CoNb9MgBa2O20 (#225) / ML-r2SCAN / bare conduction-electron plasma energy Ep: 1.46 eV